These calculated values have been blurred a little, so none is exact.

Next is a defect pair of arsenic replacing silicon and scandium replacing silicon (AsSi–ScSi) in 4H-carborundum (P6$_3$mc), where approximate DFT-HSE06 puts the binding energy (isolated defects minus complex) for neutral pair from neutral constituents at about 2.97 eV.
Approximate DFT-r2SCAN metastable E(2-/3-) - E$_{VBM}$ for a defect pair of carbon replacing oxygen and hafnium replacing aluminum (CO–HfAl) in α-aluminum(III) oxide (remark: C_O–Hf_Al(-3) has rearranged away from the named sites; the host may rearrange around C_O–Hf_Al(-3)): 7.23 eV.
The approximate r²SCAN+rVV10 with HSE06 band edges functional places the band offset VBM(HfS$_2$) − VBM(BaSiO$_3$) for the HfS$_2$(0001)/BaSiO$_3$(001) heterojunction at -0.6 eV.
The short answer is that the approximate r²SCAN (Ansatz, on VASP's structure, k points: 4) ΔΦ$_{Bn}$ for Se for Si in plane 3 (site 2, with 1 Ge and 3 Si as neighbours) at a contact of amorphous Ti0.33(Si,Ge)0.67 on Si0.5Ge0.5, sample 4 is about -0.14 eV.
The p-SBH obtained with approximate r²SCAN with HSE06 band edges for a Be$_2$Fe/GaN(0001) Schottky junction (remark: this method failed its lab check) is about 2.4 eV.
The approximate HSE06 + spin-orbit coupling prediction for the energy of segregation from the bulk of P for Si in plane 1 (site 1, with 1 Ti, 1 Ge and 2 Si as neighbours) at a contact of amorphous Ti0.50(Si,Ge)0.50 on Si0.5Ge0.5, sample 3 is -1.47 eV.
